Surrogate-model predictions

Task: estimate the ML-estimated r²SCAN+rVV10 result for Pnma Pt3Ge2(001) on R-3m MoB2(10-14).
Answer: work per unit area to separate the interface into two free surfaces 2.49 J/m²